Estimated by a model fitted to DFT

We ran estimated r2SCAN+rVV10 on Pm-3m YMg(100) on Fd-3m ZnCr2O4(100) (remark: this method failed a lab check: work of separation) and found that its work of separation is 4.05 J m⁻².
When F-43m AgI (110) grown on Pnma BaBr2 (100) is calculated with estimated r2SCAN+rVV10, the work of separation is 0.25 J m⁻².